ML estimates for real and hypothetical materials (not simulated directly)

Compound, Symmetry, Theory, Modulus of rigidity [GPa]
monoclinic Sc3MgIn2, No. 7, ML-r²SCAN, 35.9